Surrogate-model predictions

Compound & Symmetry & Case & Theory & Remark & Result \\
\hline
SiC & F-43m & interstitial Ca atoms in the +2 charge state, 3C & ML-predicted r2SCAN & - & migration barrier 2.24 eV \\
wurtzite ZnO & P63mc & N interstitial beside a Cr interstitial & ML-estimated HSE06 & shallow levels aren't counted & transition level for +1/0 relative to the VBM 2.18 eV \\
monoclinic HfO2 & - & substitutional Sr on the Hf site and Mn at an interstitial site on neighbouring sites & estimated HSE06 & - & fixed-charge binding energy for Sr_Hf(-2) + Mn_i(-1) → Sr_Hf–Mn_i(-3) -0.11 eV \\
quartz (SiO2) & P3221 & complex of Hf in place of one Si atom and K substituting for Si & ML-HSE06 & - & binding energy of the complex formed via Hf_Si(0) + K_Si(0) → Hf_Si–K_Si(0) 1.09 eV \\
β-Ga2O3 & C2/m & complex of Mn at an interstitial site and Si at a site normally held by Ga at nearest-neighbour separation & surrogate HSE06 & shallow levels aren't counted & (+2/+1) level measured from the valence band maximum 3.21 eV \\
bixbyite In2O3 & Ia-3 & complex of Cl on the O site and an extra, interstitial O atom & estimated HSE06 & - & fixed-charge binding energy (q = -1) 1.32 eV \\
monoclinic ZrO2 & - & nearest-neighbour pair of S occupying one O site and the Nb-on-Zr substitution & surrogate HSE06 & - & binding energy (positive if they attract) (Nb_Zr(-1) + S_O(0) → Nb_Zr–S_O(-1)) 0.46 eV \\
GaN & - & substitutional W on the Ga sublattice diffusing with a Ga vacancy in charge state -2, wurtzite & ML-r2SCAN & - & rate-limiting migration barrier 2.62 eV \\
wurtzite AlN & P63mc & first-neighbour pair formed by one As atom in place of a host N atom and Sn on the Al sublattice & estimated HSE06 & - & binding energy of the complex formed via As_N(+2) + Sn_Al(+1) → As_N–Sn_Al(+3) -0.9 eV \\
TiN & - & Sr on the N site paired with a N vacancy, rock-salt & ML-estimated r2SCAN & - & migration barrier 3.52 eV \\
cubic boron arsenide & - & defect pair of chlorine in an interstitial position and vanadium in an interstitial position & surrogate HSE06 & shallow levels aren't counted & (+/0) level relative to the valence band maximum 0.72 eV \\
tetragonal SrTiO3 & - & hafnium in place of one titanium atom paired with substitutional phosphorus on the strontium sublattice & surrogate HSE06 & shallow levels aren't counted & +3/+1 level below the conduction band minimum 1.48 eV \\